Estimated by a model fitted to DFT

Within surrogate HSE06, La on Al's site next to Y on Al's site in theta-Al2O3 (C2/m) is found to have a charge-neutral pair binding energy of 0.1 eV.
Within ML-predicted HSE06, a single Cl interstitial with a single Ga vacancy as its nearest neighbour in hexagonal GaN is found to have a pair binding energy at total charge -1 of 3.93 eV.
Within surrogate HSE06, the Lu_Hf-Li_i complex in ferroelectric orthorhombic HfO2 is found to have a defect-pair binding energy for Lu_Hf(0) + Li_i(+1) → Lu_Hf–Li_i(+1) of 0.14 eV.
Within ML-estimated HSE06, a single Lu atom replacing Zr next to the Ga-on-Hf substitution in HfZrO4 (Pc) (an ordered alloy) is found to have a binding energy of the complex formed via Ga_Hf(-3) + Lu_Zr(-1) → Ga_Hf–Lu_Zr(-4) of -0.3 eV.